Machine-learning estimates, not calculations

| compound | symmetry | case | method | binding energy (positive if they attract) (Zn_Al(-1) + C_i(+4) → Zn_Al–C_i(+3)) [eV] |
|---|---|---|---|---|
| alpha-Al2O3 | R-3c | Zn_Al substitutional defect and an extra C atom between lattice sites side by side | ML-predicted HSE06 | 2.53 |